Surrogate-model predictions for known or invented materials:

amorphous SiO2/HfO2 stack with an oxide layer whose cations are 75% indium and 25% dysprosium by ML-r2SCAN (remark: a learned potential made the glass; this method failed a lab check; the HfO2 is largely crystalline) -> threshold shift -0.20 V
amorphous SiO2/HfO2 with an oxide layer of 75% Ga and 25% Na by ML-r2SCAN (remark: a learned potential made the glass; this method failed a lab check; the HfO2 is largely crystalline) -> threshold shift -0.48 V
amorphous SiO2/HfO2 stack with an oxide layer whose cations are 75% aluminum and 25% tin by ML-r2SCAN (remark: a learned potential made the glass; this method failed a lab check; the HfO2 is largely crystalline) -> threshold shift 0.09 V
amorphous SiO2/HfO2 stack with an oxide layer whose cations are 50% holmium and 50% lutetium by ML-r2SCAN (remark: a learned potential made the glass; this method failed a lab check; the HfO2 is largely crystalline) -> threshold shift -0.29 V
amorphous SiO2/HfO2 stack with an oxide layer whose cations are 75% dysprosium and 25% terbium by ML-r2SCAN (remark: a learned potential made the glass; this method failed a lab check; the HfO2 is largely crystalline) -> threshold shift -0.39 V
amorphous SiO2/HfO2 stack with an oxide layer whose cations are 75% zirconium and 25% lithium by ML-r2SCAN (remark: a learned potential made the glass; this method failed a lab check; the HfO2 is largely crystalline) -> threshold shift -0.36 V
amorphous SiO2/HfO2 stack with an oxide layer whose cations are 75% actinium and 25% tellurium by ML-r2SCAN (remark: a learned potential made the glass; this method failed a lab check; the HfO2 is largely crystalline) -> threshold shift -0.65 V
amorphous SiO2/HfO2 with an oxide layer of 75% Tb and 25% U by ML-r2SCAN (remark: a learned potential made the glass; this method failed a lab check; the HfO2 is largely crystalline) -> threshold shift -0.28 V
amorphous SiO2/HfO2 stack with an oxide layer whose cations are 75% scandium and 25% lutetium by ML-r2SCAN (remark: a learned potential made the glass; this method failed a lab check; the HfO2 is largely crystalline) -> threshold shift -0.15 V
amorphous SiO2/HfO2 stack with an oxide layer whose cations are 50% barium and 50% molybdenum by ML-r2SCAN (remark: a learned potential made the glass; this method failed a lab check; the HfO2 is largely crystalline) -> threshold shift -0.85 V
amorphous SiO2/HfO2 stack with an oxide layer whose cations are 50% calcium and 50% phosphorus by ML-r2SCAN (remark: a learned potential made the glass; this method failed a lab check; the HfO2 is largely crystalline) -> threshold shift -0.56 V
amorphous SiO2/HfO2 stack with an oxide layer whose cations are 75% phosphorus and 25% gallium by ML-r2SCAN (remark: a learned potential made the glass; this method failed a lab check; the HfO2 is largely crystalline) -> threshold shift -0.30 V